Estimated by a model fitted to DFT

Within estimated HSE, Cu on Hf's site next to interstitial Li in monoclinic HfO2 (P21/c) (remark: shallow levels aren't counted) is found to have a (−2/−1) double acceptor level below the conduction band of 2.95 eV.

Within ML-estimated HSE, a nearest-neighbor V_C–Fe_i pair in 4H-SiC is found to have an association energy (energy released on pairing) for Fermi level at the conduction band minimum of 2.72 eV.